Read every value below as a machine-learned estimate of what the stated method would give, not as a calculation or measurement. Some random noise has been added.

Note on TiAl(101) on Ti₂N(101) with 2.6e14 boron atoms per square centimetre between them (remark: not checked against measurements): work of separation with ML-r²SCAN is 3.5 J m-2.
When Sb$_{\mathrm{Si}}$–O$_{\mathrm{Ge}}$ in zincblende Si$_{0.5}$Ge$_{0.5}$ (F-43m, no. 216, an ordered alloy) is treated with ML-HSE06, the binding energy of the complex for neutral defects (positive = bound) is 1.3 eV.
System: a scandium–hydrogen defect pair (Sc_Si–H_Ge) in zinc-blende GeSi (ordered alloy); functional: ML-HSE06; association energy for neutral pair from neutral constituents (isolated defects minus complex): 2.6 eV.
The entry for zinc occupying one Si site at the interface of Nb on Si(001) (remark: an idealized interface) records the ML-r²SCAN dopant segregation energy (positive if the dopant prefers the semiconductor interior to every interface site) as -2.16 eV.
Our ML-HSE06 estimate of the association energy for neutral pair from neutral constituents (isolated defects minus complex) for an Al–Ge defect pair ($\mathrm{Al_{i}}$–$\mathrm{Ge_{Hf}}$) in zircon-type hafnium orthosilicate is about 3.9 eV.
Next is nickel on the germanium site paired with vanadium at an interstitial site in zinc-blende Si0.5Ge0.5 (chemically ordered alloy), where ML-HSE06 puts the E_bind (positive if bound) for neutral pair from neutral constituents at 1.9 eV.
Applied to the Al₂Mg₂O₅/Si(001) interface with an interstitial chromium atom (remark: an idealized interface; a learned potential made the glass), ML-r²SCAN gives the bulk-to-interface segregation energy as 0.4 eV.
The predicted pair binding energy (neutral pair from neutral constituents, energy cost of separating the pair) for Pd on In's site next to interstitial Ta in zinc-blende InP (F-43m), using ML-HSE06, is 2.6 eV.
We consider an overlayer of Ir(111) on RuO₂(101) with a sheet density of 4.1e14 nitrogen atoms per cm² at the buried interface (remark: this method has passed no lab check, and failed one on pairs that react), for which the ML-r2SCAN+rVV10 relaxed film-substrate work of separation is 1.5 J m-2.
For the relaxed work of separation (impurity left on the energetically preferred surface) of baddeleyite-structured ZrO₂(111) covered first with 3.4e14 sulfur atoms per square centimetre and then with AgMg(110) (remark: this method failed a lab check: a work of adhesion's change between two substrates), ML-r2SCAN+rVV10 yields 1.1 J m-2.
We report the ML-HSE06 neutral complex binding energy for the V_W defect paired with substitutional molybdenum on the W site at nearest-neighbour distance in ML WSe₂ as about 0.8 eV.
Estimated separation energy per unit area (after relaxation, impurity kept on the side that minimizes the energy) for the In(101)/tungsten carbide-structured TaN(101̄0) interface after the addition of fluorine impurities at 8.9e14 cm⁻² (remark: this method has passed no lab check, and failed one on pairs that react) (ML-r2SCAN+rVV10): 1.09 J m-2.
If you need the association energy (> 0 is attractive) for neutral pair from neutral constituents for the Si–P complex (Si_Ga–P_N) in wurtzite GaN (P6₃mc, No. 186), ML-HSE06 gives 0.8 eV.
